Neural-network predictions for possibly hypothetical materials (not first-principles results)

[ML-DFT (r2SCAN)] MgSe (space group P63/mmc), (20-23) surface: surface energy = 0.6 J/m²